# Estimates from a network trained on simulations (not simulated directly)

We ran ML-r2SCAN shifted to the HSE06 gap on trigonal Rh₂Sr₃Se₃O₁₂ (P3m1, trigonal) and found that its direct absorption edge (α = 10 μm⁻¹) is 4.14 eV.

When tetragonal HfMgSc₂ (P4/mmm, tetragonal) is calculated with ML-DFT (r2SCAN) (remark: probably metallic, and in good metals electrons carry most of the heat), the amorphous limit of the lattice thermal conductivity is 0.671 W/(m K).

We ran ML-hybrid DFT (HSE06) on K2Sr3PaB2S9 (P21/m) and found that its estimated smallest direct gap is 2.24 eV.

When triclinic Ga₁₄Zn₂Zr₂Sr₁₃O₄₀ (P1̄, triclinic) is calculated with ML-DFT (r2SCAN), the Ranganathan–Ostoja-Starzewski anisotropy index is 0.282.